Surrogate-model predictions

ScGe (111)/ε-GaSe (0001) junction / ML-r2SCAN+rVV10 (remark: this method failed a lab check: work of separation) / separation work 0.4 J/m²
VNi3 (112)/Sr3V2O8 (0001) junction / ML-r2SCAN+rVV10 (remark: this method failed a lab check: work of separation) / separation work 1.34 J/m²
Mg (10-10)/Ru2Si (001) junction / ML-r2SCAN+rVV10 / separation work 2.7 J/m²
Pd (001)/TiSi2 (111) (C54 type) stack / ML-r2SCAN+rVV10 (remark: this method has passed no lab check, and failed one on pairs that react) / ideal work of separation (W_sep) 4.32 J/m²
MgSc2S4 (110)/GeSe (001) junction / ML-r2SCAN+rVV10 / separation work 0.52 J/m²
KGa3 (112)/LaOF (100) junction / ML-r2SCAN+rVV10 / separation work 0.65 J/m²
P63/mcm Sc5Ge3(0001) on P-3m1 BaMg2As2(0001) / ML-r2SCAN+rVV10 (remark: this method failed a lab check: work of separation) / separation work 2.17 J/m²
Be (0001)/rock salt-type NbN (110) stack / ML-r2SCAN+rVV10 (remark: this method has passed no lab check, and failed one on pairs that react) / ideal work of separation (W_sep) 3 J/m²
Fm-3m LaTe(100) on Pm-3m TmIn3(100) / ML-r2SCAN+rVV10 / separation work 1.64 J/m²
Ir3Ge7 (110)/Sr3SnO (100) junction / ML-r2SCAN+rVV10 / separation work 1.68 J/m²
RhTe (10-10)/PbI2 (0001) junction / ML-r2SCAN+rVV10 (remark: this method failed a lab check: work of separation) / separation work 0.22 J/m²
TaRu (101)/Ru (10-10) junction / ML-r2SCAN+rVV10 / separation work 5.65 J/m²
I-4 Zr3Te(110) on Pm-3n Nb3Te(100) / ML-r2SCAN+rVV10 / separation work 3.63 J/m²
LaP (100)/UO3 (100) junction / ML-r2SCAN+rVV10 / separation work 1.51 J/m²
P6/mmm YSi2(10-10) on P-6m2 ZrTe(10-11) / ML-r2SCAN+rVV10 / separation work 1.99 J/m²
YCuS2 (100)/Rh2S3 (100) junction / ML-r2SCAN+rVV10 / separation work 0.81 J/m²
FeP2 (010)/SrHCl (001) junction / ML-r2SCAN+rVV10 / separation work 0.22 J/m²
ZrW2 (100)/KNbO3 (010) junction / ML-r2SCAN+rVV10 (remark: this method failed a lab check: work of separation) / separation work 1.92 J/m²
AgMg (110)/Y-terminated aluminium diboride-type YB2 (11−21) stack / ML-r2SCAN+rVV10 (remark: this method has passed no lab check, and failed one on pairs that react) / ideal work of separation (W_sep) 1.54 J/m²
hexagonal Co (10-11)/LuIr2 (111) junction / ML-r2SCAN+rVV10 / separation work 4.12 J/m²
Fm-3m Fe3Si(110) on Fd-3m HfW2(100) / ML-r2SCAN+rVV10 / separation work 4.34 J/m²
TiSi (110)/Na2S5 (011) junction / ML-r2SCAN+rVV10 (remark: this method failed a lab check: work of separation) / separation work 1.69 J/m²
P4132 Ta3Al2C(110) on Fm-3m Ca(100) / ML-r2SCAN+rVV10 / separation work 2.33 J/m²
Pt (100)/SrHg (111) junction / ML-r2SCAN+rVV10 / separation work 3.12 J/m²
Im-3m Mo(110) on F-43m BAs(110) / ML-r2SCAN+rVV10 (remark: this method failed a lab check: work of separation) / separation work 3.15 J/m²
Pnma GdGaO3(110) on Cmc21 Si2N2O(110) / ML-r2SCAN+rVV10 / separation work 2.51 J/m²
Cu3Au (100)/Lu (10-10) junction / ML-r2SCAN+rVV10 / separation work 3.44 J/m²
Cu3Sn (001)/TlI (010) junction / ML-r2SCAN+rVV10 (remark: this method failed a lab check: work of separation) / separation work 0.48 J/m²
TaTe2 (20-1)/NdAlO3 (0001) junction / ML-r2SCAN+rVV10 (remark: this method failed a lab check: work of separation) / separation work 0.44 J/m²
P63/mmc Ta3AlC2(0001) on P42/mnm IrO2(101) / ML-r2SCAN+rVV10 / separation work 5.74 J/m²
Fe3Al2Si4 (001)/PtSi (100) junction / ML-r2SCAN+rVV10 / separation work 3.78 J/m²
V3Si (100)/Li2ZrF6 (10-10) junction / ML-r2SCAN+rVV10 (remark: this method failed a lab check: work of separation) / separation work 0.77 J/m²